# A fitted model's guesses for known or invented materials

cesium lithium zinc sulfide CsLiZnS2 [I-4m2] / ML-r2SCAN and r2SCAN+rVV10 / electronic contribution to the dielectric constant: 4.2
V4MnTiTaSr2O16 [Pm] / ML-HSE06, on the structure from r2SCAN+U / electronic contribution to the dielectric constant: 4.6
neodymium copper oxide [I4/mmm] / ML-r2SCAN and HSE06 / electronic contribution to the dielectric constant: 4.7
KCu2Ag3O4 [P-6] / ML-HSE06 hybrid DFT / electronic contribution to the dielectric constant: 5.0
AgTiCeLa2S7 [C2/c] / ML-r2SCAN meta-GGA / electronic contribution to the dielectric constant: 8
barium platinum zirconium oxide Ba4PtZr3O12 [P-1] / ML-r2SCAN meta-GGA / electronic contribution to the dielectric constant: 5.0
beryllium iron aluminum selenide Be3Fe7Al4Se15 [P1] / ML-r2SCAN meta-GGA / electronic contribution to the dielectric constant from r2SCAN: 7.4
CaBAsO4 [Pnma] / ML-HSE06 hybrid DFT / electronic contribution to the dielectric constant: 3.0